# Estimates from a network trained on simulations for known or invented materials (not first-principles results)

When the Pt(111)/TaB(111) (CrB type) interface is calculated with ML-r²SCAN+rVV10 (remark: this method failed a lab check), the separation work is 5.00 J/m2.
When Cd3Be11Te14 (P-4m2) is calculated with ML-QSGW, the estimated energy band gap is 2.90 eV.
We ran ML-DFT-r2SCAN on Ca₂LaNiAs₂Rh₃ (Ibam, orthorhombic) and found that its enthalpy of formation is -0.87 eV/atom.
We ran ML-DFT-HSE06 on GaSi2C2N (R3m) and found that its estimated energy band gap is 3.19 eV.
When a (001)-oriented surface of iron selenide (FeSe) (Cmme, orthorhombic) (from the bulk band edges) is calculated with ML-r²SCAN+rVV10, the ionization energy is 5.06 eV.
When Ga₄NP₃ (Amm2, orthorhombic) is calculated with ML-r²SCAN+rVV10, the shear modulus is 62 GPa.
When the (001) surface of MnFe4B2P (I4/mcm) is calculated with ML-RPBE, the adsorption energy of atomic hydrogen at the GGA-RPBE level is -0.27 eV.
When Mg₄Cu₂O₇ (C2/m, monoclinic) is calculated with ML-r²SCAN+U, the shear modulus is 75 GPa.
We ran ML-DFT-HSE06 on amorphous Al49Y35Si16 oxide (remark: a learned potential made the glass) and found that its estimated electronic gap counting tail states is 5.41 eV.
We ran ML-r²SCAN+rVV10 with HSE06 band edges on the Pb(111)/LiYF₄(112) (scheelite type) interface and found that its E_c − E_F at the interface is 3.74 eV.
When I4/mcm TlInTe2(110) on P63/mmc Hf(0001) is calculated with ML-r²SCAN+rVV10 (remark: this method failed a lab check), the ideal work of separation (W_sep) is 1.81 J/m2.
When Ra₄Pu₃O₁₀ (Cmce, orthorhombic) is calculated with ML-PBEsol+U, the optical dielectric constant is 5.10.
When the point defect Mg_S in GeAsS (Pnna, orthorhombic) (in the growth that favours it most) is calculated with ML-r²SCAN+rVV10 with HSE06 band edges (remark: further charges may be stable), the ΔH_f (E_F = E_VBM + E_g/2) is 2.37 eV.
When the (112) surface of Pb27TiSn8Te36 (Pmm2) is calculated with ML-r²SCAN+rVV10, the surface energy is 0.40 J/m2.
We ran ML-r²SCAN+rVV10 on C₂H₃ glass (density 1.779 g/cm³) (remark: a learned potential made the glass) and found that its Young's modulus (Y) is 95 GPa.
We ran ML-DFT-r2SCAN on K₆Ra₂P₁₂PdC₂N₂₂ (R3m, rhombohedral) and found that its m_h* is 3.5 m0.
When the HfSiS/1L-ZrNCl contact is calculated with ML-r²SCAN+rVV10, the rigid work of separation is 0.24 J/m2.
When the (10-14) surface of Na2Mg5InSn2 (P63/mmc) is calculated with ML-RPBE, the adsorption energy of atomic hydrogen at the GGA-RPBE level is -0.16 eV.
We ran ML-r²SCAN+rVV10 on the Bi(011̄2)/1L-GaS contact and found that its rigid work of separation is 0.27 J/m2.
When Bi₂RuO₅ (P3₂21, trigonal) is calculated with ML-TASK, the estimated energy band gap is 0.59 eV.
We ran ML-DFT-r2SCAN on In in Ru at 650 K and found that its free energy of grain boundary segregation is -0.73 eV.
When the Nb(110)/CdF₂(111) (fluorite type) interface is calculated with ML-r²SCAN+rVV10 with HSE06 band edges, the E_c − E_F at the interface is 0.17 eV.
When NaAgSiBr6 (P312) is calculated with ML-DFT-HSE06, the estimated energy band gap is 2.75 eV.
We ran ML-DFT-HSE06 on AsP₆ (P2, monoclinic) and found that its optical dielectric constant is 9.0.